Rough figures, taken from calculations and perturbed at random

Task: estimate the approximate HSE result for a defect pair of a Li substitutional on Ga and a P substitutional on N in hexagonal GaN (remark: Li_Ga–P_N(+2) can rearrange into a lower defect; Li_Ga–P_N can rearrange into a lower defect).
Answer: transition level above valence band (+2/-1) 1.36 eV

Task: estimate the approximate HSE result for a defect pair of a Si substitutional on Sc and interstitial H in cubic Sc2O3.
Answer: binding energy (positive if they attract) (between neutral defects) 3.54 eV

Q: What does approximate HSE give for F on C's site next to vanadium (V, which isn't a vacancy) on Si's site in 4H-SiC in P63mc?
A: The binding energy (positive if they attract) (F_C(+1) + vanadium_Si(+1) → F_C–vanadium_Si(+2)) is 1.7 eV.

Task: estimate the approximate HSE result for a vacancy of W next to a vacancy of W in 2H-WS2 in P63/mmc (remark: v_W–v_W(-3) may not be converged).
Answer: binding energy (positive if they attract) (v_W(-2) + v_W(-1) → v_W–v_W(-3)) 1.44 eV

Q: What does approximate HSE give for Al on Hf's site next to a vacancy of O in HfO2 in Pca21?
A: The transition level above valence band (+2/+1) is 0.98 eV.

Task: estimate the approximate HSE result for As on Si's site next to interstitial F in diamond cubic Si in Fd-3m.
Answer: binding energy (positive if they attract) (As_Si(+1) + F_i(+1) → As_Si–F_i(+2)) -0.18 eV

Task: estimate the approximate HSE result for Li on Zn's site next to interstitial F in InGaZnO4 in P2/m (an ordered alloy) (remark: Li_Zn–F_i can rearrange into a lower defect).
Answer: transition level below conduction band (-1/-2) 1.78 eV

Task: estimate the approximate HSE result for a defect pair of a Cl substitutional on O and a N substitutional on O in corundum (Al2O3).
Answer: transition level above valence band (+2/+1) 1.25 eV